| Crystal | Space group | Theory | Result |
|---|---|---|---|
| C11H17NO2 | P2_1, No. 4 | ML-r²SCAN+rVV10 shifted to the HSE06 gap | n at 589 nm 1.67 |
| SrCaPtSi3 | Fmmm, No. 69 | ML-r²SCAN | unscreened Drude plasma energy 3.16 eV |
| Co3BN | Pm-3m, No. 221 | ML-r²SCAN | absorptive part of the interband relative permittivity at 1 eV 25.1 |
| Ra2InNi2 | P4/mbm | ML-r²SCAN+rVV10 | volume per atom 28.4 Å3/atom |